Output of a DFT surrogate for materials that may not exist (not simulated directly)

Calculations on Suzuki-type Li6CoCl8 with ML-r2SCAN+U yield an electron effective mass for density of states calculations of 13.0 m0.